Within ML-r²SCAN, ordered Cs0.75K0.25PO3 (space group C2/c, #15) is found to have an electronic part of the relative permittivity (εel) of 2.33.